Surrogate-model predictions

When the hafnium–zirconium complex (Hf_Si–Zr_Si) in Si2N2O in Cmc21, orthorhombic is calculated with surrogate HSE06 (remark: shallow levels aren't counted), the E(−1/0) - E_VBM is 5.33 eV. We ran estimated HSE06 on the magnesium–manganese complex (Mg_Si–Mn_i) in beta-Si3N4 (remark: shallow levels aren't counted) and found that its E(−2/−1) - E_VBM is 4.54 eV. When As on Al's site next to Nb on La's site in rhombohedral LaAlO3 in R-3c is calculated with ML-HSE06 (remark: shallow levels aren't counted), the E(0/+1) - E_VBM is 4.02 eV. When the calcium–germanium complex (Ca_Ga–Ge_Ga) in wurtzite GaN in P63mc, hexagonal is calculated with estimated HSE06 (remark: shallow levels aren't counted), the E(0/+1) - E_VBM is 0.18 eV. When the indium–lutetium complex (In_O–Lu_Ga) in ZnGaInO4 in P2/m, monoclinic (alloy with ordered site occupancy) is calculated with ML-HSE06 (remark: shallow levels aren't counted), the E(0/+1) - E_VBM is 2.4 eV. When the tungsten–yttrium complex (W_Zr–Y_Zr) in monoclinic ZrO2 is calculated with surrogate HSE06 (remark: shallow levels aren't counted), the E(0/+1) - E_VBM is 3.16 eV. When the scandium–strontium complex (Sc_Si–Sr_Si) in α-quartz SiO2 is calculated with ML-predicted HSE06 (remark: shallow levels aren't counted), the E(−2/−1) - E_VBM is 3.7 eV. We ran estimated HSE06 on the sodium–zirconium complex (Na_Ca–Zr_Ca) in fluorite CaF2 (remark: shallow levels aren't counted) and found that its E(−1/0) - E_VBM is 8.13 eV.